All values below are estimates from a machine-learned model of what the named method would give, not calculations or measurements. Some random noise has been added.

The table lists the ML-predicted r2SCAN segregation energy (final minus initial energy as the dopant leaves the semiconductor interior for the best interface site) for B on a host lattice site in the interfacial region of TaGe2/Si(001) (remark: an idealized interface) as -0.81 eV.
At the ML-predicted r2SCAN level, the segregation energy (negative when the best interface site is more stable than a site inside the semiconductor) for B on a host lattice site at the interface between RuO2 and Si(001) (remark: an idealized interface) is -1.10 eV.
ML-predicted HSE06 binding energy (cost of moving the two defects far apart, all species neutral) for substitutional Na on the In site immediately neighbouring a single P vacancy in zinc-blende InP: 2.7 eV.
For AgMg(110) bonded to fluorite-type CoSi2(111) with H at 6.6 atoms per nm² in between (remark: not checked against measurements), the relaxed work of separation (cost per unit area of detaching the film, with the impurity on the more favourable face) at the ML-predicted r2SCAN level of theory is about 1.16 J/m2.
Entry for one In atom in place of a host Si atom at the interface between RhGe (MnP type) and Si(001) (remark: an idealized interface): ML-predicted r2SCAN segregation energy per dopant atom = -1.37 eV.
Property: relaxed work of separation; system: a layer of Pd(001) on a substrate of O-ended PtCoO2(0001) (delafossite structure) with Cl impurities at 1.1e15 cm⁻² sandwiched between them (remark: this method has passed no lab check, and failed one on pairs that react); ML-predicted r2SCAN+rVV10 value: 0.5 J/m².
The ML-predicted r2SCAN value of the segregation energy (final minus initial energy as the dopant leaves the semiconductor interior for the best interface site) for the Ga_Si substitutional defect in the interfacial region of Pt (fcc)/Si(110) (remark: an idealized interface) is -0.7 eV.
In ML-predicted r2SCAN, the segregation energy (minimum dopant energy over interface sites minus its energy within the semiconductor) associated with an interface between Zr6FeAl2 and Si(001) containing interstitial Na (remark: an idealized interface) is -0.88 eV.
For the interface segregation energy (referenced to the dopant inside the semiconductor, negative if the best interface site attracts it) for a single Cr interstitial at an interface site in the ScGa2 (relaxed from COD 1523235)/Si(001) stack (remark: an idealized interface), the ML-predicted r2SCAN value is -2.1 eV.
As for Mn on the Ge sublattice and In substituting for Ge in adjacent positions in the SiGe lattice, the neutral-pair binding energy (positive when the pair is more stable than its separate neutral parts) with ML-predicted HSE06 comes out at 0.4 eV.
Property: film-substrate work of separation (including relaxation, with the impurity remaining on the surface where it is more stable); system: a film of Cu(111) on HfSiO4(100) (zircon structure) with 0.29 ML of C at the interface (remark: not checked against measurements); ML-predicted r2SCAN value: 0.2 J/m².
System: an interface between Y5Sn3 (relaxed from COD 1527516) and Si(001) containing a substitutional Ge atom (remark: an idealized interface); functional: ML-predicted r2SCAN; best-site segregation energy (interface minus semiconductor interior): -0.2 eV.
What does ML-predicted HSE06 give for the neutral complex binding energy of the first-neighbour pair formed by a single Ti interstitial and one Cd atom in place of a host Si atom in 4H-SiC? 3.9 eV.
When CeO2 with Te occupying one O site sitting right next to the Ru-on-Ce substitution is treated with ML-predicted HSE06, the defect binding energy (pair and separate parts all uncharged, positive means bound) is 5.1 eV.
What does ML-predicted r2SCAN give for the best-site segregation energy (interface minus semiconductor interior) of substitutional Bi at the junction of Ti5Si3 and SiGe(001) (remark: an idealized interface)? -1.4 eV.
